# A fitted model's guesses for possibly hypothetical materials

La1 O3 Sc1 in Pnma, point defect Mg(Sc) / ML-r2SCAN with HSE06 band edges (remark: further charges may be stable) / transition level above valence band (0/-1): 0.70 eV
Ag1 Mg1 Pd1 S4 Si1 in Pc, (010) slab / an ML model of the study of adsorption in HSE06+D4 (starting from r2SCAN's structures) / adsorption energy of CO by HSE06+D4: -0.88 eV
P3 Pd2 S1 in C2/c / ML-r2SCAN+rVV10 / mean electron effective mass: 0.44 electron masses
glassy germanium-tellurium (62 at.% Ge and 38 at.% Te) / an ML model of a learned potential / density: 5.22 g/cm³